Crystal & Symmetry & Functional & Remark & Result \\
\hline
HInO5Te & C2/c, no. 15 & ML-r²SCAN & - & binding energy of the hole polaron 293 meV \\
CuZn(110)/NaCl(110) (rock salt type) interface & - & ML-r2SCAN+rVV10 & this method failed a lab check & work of adhesion (capped at twice the metal surface energy) 0.407 J/m² \\
BN(110) [F-43m]/ZrS2(0001) [P-3m1] heterojunction & - & ML-r2SCAN+rVV10 with HSE06 band edges & - & conduction-band edge of BN above that of ZrS2 3.14 eV \\
OsSe2Te4W2 & P-6m2, no. 187 & ML-r2SCAN + SOC & - & electronic band gap at the r2SCAN+SOC level 0.21 eV \\